Neither calculated nor measured, every value below is a machine-learned model's estimate of what the named method would find. Some random noise has been added.

[estimated r2SCAN] The segregation energy per atom (most stable interface position minus a position inside the semiconductor) for a single lithium interstitial at the Si(001) face beneath a layer of a-Hf2La2O7 (remark: an idealized interface; a learned potential made the glass) is -2.2 eV.
Estimated r2SCAN puts the dopant segregation energy (positive if the dopant prefers the semiconductor interior to every interface site) for a single palladium interstitial at the interface between Sn and Si(001) (remark: an idealized interface) at about -1.63 eV.
Going by estimated r2SCAN, the dopant segregation energy (best interface site relative to the semiconductor interior, negative if the interface is preferred) for an extra cobalt atom between lattice sites placed at the a-SiO1.22N0.52-on-Si(001) interface (remark: an idealized interface; a learned potential made the glass) should be -0.30 eV.
We consider a substitutional beryllium atom at the Mo2C (ζ-Fe2N type)/SiGe(001) interface (remark: an idealized interface), for which the estimated r2SCAN segregation energy per dopant atom is -1.3 eV.
In this work, the solute segregation energy (energy with the dopant at its preferred interface site less that with it in the semiconductor) for an interstitial zirconium atom at the interface of Ge(111) with an overlayer of Pt2Ge (remark: an idealized interface) at the estimated r2SCAN level is -3.80 eV.
The segregation energy (minimum dopant energy over interface sites minus its energy within the semiconductor) for the ErBi (relaxed from COD 1539423)/Si(111) heterointerface hosting nickel at an interstitial site (remark: an idealized interface), according to estimated r2SCAN, is -1.54 eV.
The short answer is that the estimated r2SCAN interface segregation energy (lowest-energy interface site minus semiconductor bulk site) for phosphorus on a host lattice site at the Si(110) face beneath a layer of Pb (fcc) (remark: an idealized interface) is -1.2 eV.
Modelling an interstitial scandium atom sitting between the NiGa film and the Ge(001) surface (remark: an idealized interface) with estimated r2SCAN, one finds that the best-site segregation energy is -2.6 eV.
